| Formula | Symmetry | Case | Functional | Remark | Result |
|---|---|---|---|---|---|
| LiAu2Al | P63/mmc | (10-10) surface | ML-r2SCAN meta-GGA | - | work function 3.77 eV |
| Ag2MnSnTe4 | Pmn21 | (110) surface, from the bulk band edges | ML-HSE06 hybrid DFT | - | ionization energy 5.48 eV |
| SrIrAl$_4$Si$_2$ | P4/mmm | (001) face | ML-r2SCAN meta-GGA | - | adsorption energy E$_{ads}$ of F at the r2SCAN level -2.32 eV |
| Bi$_2$Te$_3$ bilayer | - | - | ML-r2SCAN+rVV10 | this method failed a lab check | work of separation W$_{sep}$ 0.301 J/m^2 |
| (Al$_2$O$_3$)$_{0.331}$(Ga$_2$O$_3$)$_{0.322}$(ZnO)$_{0.347}$ glass | - | - | ML-r2SCAN+rVV10 | a learned potential made the glass | Young's modulus 118 GPa |
| RuTe2 | Pa-3 | Br on Te's site | ML-r2SCAN with HSE06 band edges | further charges may be stable | ε(0/+) − E$_v$ 0.74 eV |
| Ra$_3$Hf$_2$O$_7$ | I4/mmm | (100) face, from the bulk band edges | ML-r2SCAN meta-GGA | - | ionization energy 4.40 eV |
| KLaWO$_4$ | P4/nmm | - | ML-HSE06 hybrid DFT | - | predicted energy gap 0.23 eV |
| crystalline Mo$_3$Ni–a-HfO$_2$ interface | - | - | ML-r2SCAN meta-GGA | a learned potential made the glass | work of adhesion W$_{ad}$ for rigid separation 2.61 J/m^2 |
| BaGa$_5$SnP$_2$ | P4/mmm | - | ML-r2SCAN meta-GGA | - | shear modulus of elasticity 22.0 GPa |
| Y$_3$O$_2$F$_5$ | Pnma | - | ML-r2SCANh | - | ε$_{inf}$ 2.85 |
| BaNa$_5$MgN$_3$ | R$\bar{3}$m | - | ML-r2SCANh | - | predicted energy gap 1.29 eV |
| CdBe$_2$S$_3$ | Fdd2 | Br at the S position (Br$_{S}$) | an ML model of the study of a defect (r2SCAN, against HSE06's band edges, with one trapped carrier's self-interaction removed) | further charges may be stable | E$_{form}$ (mid-gap Fermi level, growth conditions favoring the defect) 0.78 eV |
| Sr$_2$Ca$_7$Y$_3$Mg$_6$Ag$_6$ | P6/mmm | - | ML-r2SCAN meta-GGA | - | predicted energy gap 0.00 eV |
| B$_{36}$C$_{64}$ glass (at.%, 1.898 g/cc) | - | - | ML-r2SCAN+rVV10 | a learned potential made the glass | formation energy 0.47 eV atom⁻¹ |
| WSc2 on InAlAs2(001) | - | - | ML-r2SCAN meta-GGA | - | interfacial energy γ -1.15 J/m^2 |
| Rb2PtTe2 | Immm | - | ML-DD-RSH-CAM with spin-orbit coupling | - | predicted energy gap 1.96 eV |
| Ge$_{55}$Sb$_{13}$Te$_{32}$ glass (at.%) | - | - | an ML model of a learned potential | - | density ρ 5.34 g/cm³ |
| orthorhombic bismuth orthotantalate | - | Mo at the Ta position (Mo$_{Ta}$) | an ML model of the study of a defect (r2SCAN, against HSE06's band edges, with one trapped carrier's self-interaction removed) | further charges may be stable | E$_{form}$ (mid-gap Fermi level, growth conditions favoring the defect) -0.33 eV |
| Sr$_3$Y$_2$B$_{20}$Rh$_{30}$ | R$\bar{3}$m | - | ML-r2SCAN meta-GGA | - | shear modulus of elasticity 100 GPa |
| BaCaAl$_2$ | Cmcm | (100) face | ML-BEEF-vdW, on RPBE's structures | - | CO adsorption energy (BEEF-vdW) -1.30 eV |
| HfTeO$_4$ | C2/m | - | ML-HSE06 hybrid DFT | - | ε$_{inf}$ 4.24 |
| TiMnSe2O2 | C2/m | - | ML-r2SCAN meta-GGA | - | directionally averaged lattice thermal conductivity κ$_l$ at 300 K for a monoisotopic composition (Peierls–Boltzmann equation, r2SCAN) 9.5 W/m·K |
| Ru$_3$Sr | I4/mcm | (101) face | ML-r2SCAN meta-GGA | - | specific surface energy 1.16 J/m^2 |